TlGeCl$_3$ in Pc; ML-r²SCAN + SOC; energy separation of the spin-split valence bands: 2.2 meV
FrSbO$_3$ in R-3; ML-r²SCAN + SOC; energy separation of the spin-split valence bands: 0.0 meV
AgGaSiO4 in I-4; ML-r²SCAN + SOC; energy separation of the spin-split valence bands: 45.3 meV
yttrium sulphate in C2/c; ML-r²SCAN + SOC; energy separation of the spin-split valence bands: 0.0 meV